Surrogate-model predictions

Compound; Theory; Remark; Work of separation [J/m²]
film of pentatungsten trisilicide (110) on β-MoTe2(001); ML-r2SCAN+rVV10; -; 1.36
film of tetragonal hafnium oxide (100) on iron(II) fluoride (001); ML-r2SCAN+rVV10; -; 1.33
film of BaNbO3(111) on PtTe(0001); ML-r2SCAN+rVV10; -; 1.65
film of YGe3(010) on NaHoS2(10-14); ML-r2SCAN+rVV10; this method failed a lab check: work of separation; 1.52
film of hafnium disulfide (0001) on distrontium silicide (010); ML-r2SCAN+rVV10; -; 1.05
film of Hf5Ge3(0001) on rhodium(111); ML-r2SCAN+rVV10; -; 4.45
film of FeAl6(001) on diiron boride (101); ML-r2SCAN+rVV10; -; 3.69
film of cadmium(0001) on Cu3Al(100); ML-r2SCAN+rVV10; -; 1.72